Compound & Space group & Case & Theory & Lattice thermal conductivity along the c axis [W/(m K)] \\
\hline
BaK$_2$O$_4$ (barium potassium oxide) & I4/mcm & evaluated at temperature T = 300 K & ML-DFT (r2SCAN) & 1.56 \\